Mg-Sr-O-N glass (cation ratio Mg:Sr = 69:31, N/(N+O) = 0.58) by ML-r2SCAN+rVV10 (remark: a learned potential made the glass) -> density 3.42 g/cm³
Ge–Sb–Se–S glass (32 at.% Ge, 18 at.% Sb, 45 at.% Se and 5 at.% S) by ML-r2SCAN+rVV10 (remark: a learned potential made the glass) -> density 4.86 g/cm³
Hf-Y-O-N glass (cation ratio Hf:Y = 92:8, N/(N+O) = 0.24) by ML-r2SCAN+rVV10 (remark: a learned potential made the glass) -> density 9.47 g/cm³
amorphous Ti43Si35Y22 oxide by ML-r2SCAN+rVV10 (remark: a learned potential made the glass) -> density 3.67 g/cm³
amorphous Zn79Fe21 oxide by ML-r2SCAN+rVV10 (remark: a learned potential made the glass) -> density 5.44 g/cm³
amorphous Mo67B19Ge14 oxide by ML-r2SCAN+rVV10 (remark: a learned potential made the glass) -> density 4.11 g/cm³
Co–Ga–Nb–P glass (43 at.% Co, 35 at.% Ga, 9 at.% Nb and 13 at.% P) by ML-r2SCAN (remark: a learned potential made the glass) -> density 7.94 g/cm³
Si-Al-Zr-O-N glass (cation ratio Si:Al:Zr = 64:21:15, N/(N+O) = 0.51) by ML-r2SCAN+rVV10 (remark: a learned potential made the glass) -> density 3.34 g/cm³
Co–Hf–B glass (87 at.% Co, 8 at.% Hf and 5 at.% B) by ML-r2SCAN (remark: a learned potential made the glass) -> density 9.65 g/cm³
Co–Ta–Si–B glass (57 at.% Co, 18 at.% Ta, 5 at.% Si and 20 at.% B) by ML-r2SCAN (remark: a learned potential made the glass) -> density 10.65 g/cm³
Si-Ta-Zr-O-N glass (cation ratio Si:Ta:Zr = 52:30:18, N/(N+O) = 0.16) by ML-r2SCAN+rVV10 (remark: a learned potential made the glass) -> density 4.78 g/cm³
AlZrZnOx glass (Al:Zr:Zn = 64:31:5) by ML-r2SCAN+rVV10 (remark: a learned potential made the glass) -> density 4.12 g/cm³
amorphous La50Hf41Ti9 oxide by ML-r2SCAN+rVV10 (remark: a learned potential made the glass) -> density 7.27 g/cm³
SiAlZrOx glass (Si:Al:Zr = 51:33:16) by ML-r2SCAN+rVV10 (remark: a learned potential made the glass) -> density 2.95 g/cm³
Y-Si-O-N glass (cation ratio Y:Si = 54:46, N/(N+O) = 0.31) by ML-r2SCAN+rVV10 (remark: a learned potential made the glass) -> density 4.21 g/cm³
Fe–Ni–B glass (47 at.% Fe, 39 at.% Ni and 14 at.% B) by ML-r2SCAN (remark: a learned potential made the glass) -> density 7.94 g/cm³